1. Na4Li2PuO6 (#148): ML-r²SCAN and HSE06 ionic part of the relative permittivity 6.7
2. CrBiRuO6 (#102): ML-PBEsol+U ionic part of the relative permittivity 13.3
3. Mg6Ta4Nb2Fe3O24 (#134): ML-r²SCAN+U and HSE06 ionic part of the relative permittivity 17.7
4. Ag5Zn2F12 (C2/m): ML-PBEsol+U ionic part of the relative permittivity 5.1
5. strontium dioxide (SrO2) (#15): ML-DFT (r2SCAN) ionic part of the relative permittivity 6.2
6. BaLaCuSe2S (Cmcm): ML-r²SCAN and r²SCAN+rVV10 ionic part of the relative permittivity 8.0
7. ZnMnO(AsO4) (#15): ML-r²SCAN+U and HSE06 ionic part of the relative permittivity 9.7
8. Rb2LiAlP2 (#64): ML-DFT (r2SCAN) ionic part of the relative permittivity 5.1
9. Cs2FrRhF6 (#225): ML-DFT (r2SCAN) ionic part of the relative permittivity 3.99
10. PtP2Se6 (#5): ML-r²SCAN and r²SCAN+rVV10 ionic part of the relative permittivity 1.03
11. Po2CoWO6 (#14): ML-r²SCAN+U and HSE06 ionic part of the relative permittivity 31.9
12. NH4LiZnF4 (#2): ML-DFT (r2SCAN) ionic part of the relative permittivity 4.34
13. Zn(HF2)2 (#70): ML-DFT (r2SCAN) ionic part of the relative permittivity 4.47
14. Tl16Fe3Sn9F40 (C2): ML-r²SCAN and HSE06 ionic part of the relative permittivity 18.3
15. Zn3PuO4F2 (#62): ML-DFT (r2SCAN) ionic part of the relative permittivity 9.7
16. BaSrMnS3 (Pnma): ML-r²SCAN+rVV10 and HSE06 ionic part of the relative permittivity 6.3